Estimates from a network trained on simulations for materials that may not exist (not simulated directly)

With ML-r2SCAN+U, we obtain for Sr4CrFeTi2O12 (P-1, no. 2) (remark: without LO-TO splitting) an ω_max(Γ) of 811 cm⁻¹.